Estimates, from a fitted model

For each compound: ML-estimated formation enthalpy [eV/atom]; ML-estimated thermal conductivity [W m⁻¹ K⁻¹]; ML-estimated polycrystalline bulk modulus [GPa]
Sr2HoAlO5: -3.50, 2.14, 117
In2S5: -0.51, 1.37, 27.4
Cs2LiLuCl6: -2.49, 0.78, 23.7
KIO2: -1.08, 1.51, 25.1
K9Tb2B6As3O24: -2.52, 1.53, 48.0
Li4NbCoGe2O10: -2.25, 2.03, 100
Zr5N6: -1.81, 8.0, 213
Gd2Re4O11 (No. 15): -2.34, 4.16, 167
ZrF2: -3.28, 7.0, 85
Ti3As: -0.71, 5.1, 129
LiRu2: 0.11, 33.9, 171
SrPr2CuO5: -2.95, 2.26, 124
MnCl4: -0.97, 1.53, 12.5
Sn18H11: 0.11, 18.7, 27.8
Y2SeO2: -3.57, 8.2, 114
La2Ti2Pt2O11: -2.55, 3.05, 142
Rb2CuO2: -1.23, 1.72, 36.1
YNi0.6Co2.4B2: -0.50, 30.5, 199
LuOF: -4.18, 5.7, 147
Cs2CoI2O7: -1.07, 0.87, 25.4
P212121 LiH2F3: -2.21, 2.80, 19.5
CuGa: -0.13, 69, 106
KDyO2: -3.08, 5.1, 86
K6Ce3Cu2F19: -3.41, 1.32, 45.0
YbO2: -3.15, 5.8, 177
TiO12: -0.51, 1.87, 13.6
TeS2: 0.00, 1.79, 16.3
CeBrO: -3.29, 2.46, 53
K2Tl2H2O5: -1.13, 1.67, 47.8
Tl6WO12: -1.09, 1.80, 144
MnAlPd2: -0.67, 39.7, 141
As0.97Sb0.03: 0.01, 5.9, 40.2